Estimated by a model fitted to DFT

* tetragonal Hf5Te4(110) on top of hexagonal CaP(10-10): estimated r²SCAN+rVV10 (remark: this method failed a lab check: work of separation) work of separation 1.56 J/m²
* oP10-CrB4(101) on top of tetragonal ZnSnP2(100): estimated r²SCAN+rVV10 (remark: this method failed a lab check: work of separation) work of separation 1.6 J/m²
* orthorhombic FeB(210) on top of cubic SrO(100): estimated r²SCAN+rVV10 (remark: this method failed a lab check: work of separation) work of separation 0.9 J/m²
* hexagonal Mg(0001) on top of trigonal Nd2O2S(0001): estimated r²SCAN+rVV10 (remark: this method failed a lab check: work of separation) work of separation 0.7 J/m²
* Pm-3m AuZn(111) on P63/mmc Zr(0001): estimated r²SCAN+rVV10 work of separation 3.42 J/m²
* Pt(001) on CaF2(110) (fluorite structure): estimated r²SCAN+rVV10 (remark: this method failed a lab check: a work of adhesion's change between two substrates) work of separation 0.59 J/m²
* cubic CoSi2(111) on top of orthorhombic InBr(010): estimated r²SCAN+rVV10 (remark: this method failed a lab check: work of separation) work of separation 0.62 J/m²
* Cmcm BaPd(111) on P63/mmc MoTe2(0001): estimated r²SCAN+rVV10 (remark: this method failed a lab check: work of separation) work of separation 0.76 J/m²
* orthorhombic CaTiO3(010) on top of orthorhombic Bi2SiO5(110): estimated r²SCAN+rVV10 work of separation 1.24 J/m²
* tetragonal TlInSe2(110) on top of rhombohedral NaNO3(10-14): estimated r²SCAN+rVV10 work of separation 0.32 J/m²
* cubic HfRu(100) on top of hexagonal Tc(10-10): estimated r²SCAN+rVV10 work of separation 4.85 J/m²
* tetragonal MnIr(110) on top of orthorhombic Ba2ZnSb2(011): estimated r²SCAN+rVV10 (remark: this method failed a lab check: work of separation) work of separation 2.1 J/m²
* Fm-3m NaI(100) on Fd-3m Gd2Ti2O7(100): estimated r²SCAN+rVV10 work of separation 0.41 J/m²
* Amm2 BaTiO3(100) on Fd-3m ZnCr2O4(100): estimated r²SCAN+rVV10 work of separation 2.08 J/m²
* fcc Rh(110) on top of fcc Al(110): estimated r²SCAN+rVV10 work of separation 5.33 J/m²
* Mn5Si3-type Y5Si3(10-10) on top of B2 TiRe(110): estimated r²SCAN+rVV10 work of separation 3.88 J/m²
* hexagonal Pt2Ge(10-10) on top of L21 Co2FeAl(111): estimated r²SCAN+rVV10 work of separation 3.9 J/m²
* Rh(001) coating on Sr-terminated SrVO3(001) (cubic perovskite type): estimated r²SCAN+rVV10 (remark: this method has passed no lab check, and failed one on pairs that react) work of separation 1.43 J/m²
* CaCu5-type YCo5(0001) on top of cubic CdSe(110): estimated r²SCAN+rVV10 (remark: this method failed a lab check: work of separation) work of separation 1.71 J/m²
* Mg(0001) coating on WO2(111) (tugarinovite type): estimated r²SCAN+rVV10 (remark: this method has passed no lab check, and failed one on pairs that react) work of separation 1.54 J/m²
* I4/mcm Cr5B3(101) on R-3m CaCN2(01-12): estimated r²SCAN+rVV10 (remark: this method failed a lab check: work of separation) work of separation 1.4 J/m²
* rhombohedral GeSb2Te4(0001) on top of zinc-blende AlSb(111)B: estimated r²SCAN+rVV10 work of separation 0.48 J/m²
* AgMg(110) on WB(112) (α-MoB structure): estimated r²SCAN+rVV10 (remark: this method has passed no lab check, and failed one on pairs that react) work of separation 2.46 J/m²
* hexagonal AlN(10-10) on top of orthorhombic Ca2Ge(001): estimated r²SCAN+rVV10 work of separation 1.76 J/m²